Pm-3m SrHg(100) on Fm-3m Cs2PbCl6(100)
functional: ML-r²SCAN+rVV10 with HSE06 band edges
remark: this method failed a lab check
electron barrier: 0.31 eV

monoclinic Sc2PtO4 (P2_1/c)
functional: ML-r²SCAN+rVV10
predicted band gap: 1.70 eV

amorphous Ga62Zn22In13Zr3 oxide
functional: ML-r²SCAN+rVV10
remark: a learned potential made the glass
Young's modulus: 108 GPa

Cr2CoRh9 (P4/mmm), (001) surface
functional: ML-DFT (r2SCAN)
surface energy: 2.47 J/m²